In0.0625Al0.9375As0.9375P0.0625/AlP grown on AlP(001) | ML-HSE06+SOC (remark: this method failed a lab check) | barrier height for electrons going from the first layer to the second layer: -0.1 eV